Task: estimate the ML-r2SCAN meta-GGA result for La2Mg4CuNi (Amm2).
Answer: plasma frequency 2.92 eV

Task: estimate the ML model of the study of adsorption in HSE06 (starting from r2SCAN's structures) result for the (0001) surface of SrTiO3 (R-3).
Answer: adsorption energy of H by HSE06 0.81 eV

Q: What does ML-r2SCAN meta-GGA give for glassy Ta0.52Te0.23S0.25 (remark: a learned potential made the glass)?
A: The static dielectric constant is 19.2.

Q: What does ML-r2SCAN meta-GGA give for BaGe6Ga2 (P-31m, no. 162)?
A: The plasma frequency is 1.53 eV.

Task: estimate the ML-r2SCAN+rVV10 result for Re(0001) deposited on BeAl2O4(100) (remark: this method failed a lab check).
Answer: work of separation 1.69 J/m²

Q: What does ML-r2SCAN meta-GGA give for MnGeO4 (P2/c, no. 13)?
A: The formation energy is -1.86 eV per atom.

Q: What does ML-r2SCAN, from the Fermi surface give for Dy5Pd2In4 intermetallic (Pbam, no. 55)?
A: The mean plasma frequency is 2.90 eV.

Task: estimate the ML-r2SCAN meta-GGA result for the (11-20) surface of LaOF (R-3m) (from the bulk band edges).
Answer: ionization potential 5.43 eV

Q: What does ML-r2SCAN and r2SCAN+rVV10 give for KAl4O2N3 (P-4m2, no. 115)?
A: The static dielectric constant is 8.1.

Task: estimate the ML-r2SCAN+rVV10 result for glassy Si0.51La0.2Al0.18Y0.11O1.755 (remark: a learned potential made the glass).
Answer: density 3.74 g/cm³

Task: estimate the ML-HSE06 on a learned potential's paths result for interstitial hydrogen diffusion in CsRb(SH)2 (I4/m, no. 87) (ion charge: 1, path: the easiest).
Answer: migration barrier 0.26 eV

Q: What does ML-r2SCAN meta-GGA give for a (221) slab of LuBe13 intermetallic (Fm-3c, no. 226)?
A: The work function is 4.22 eV.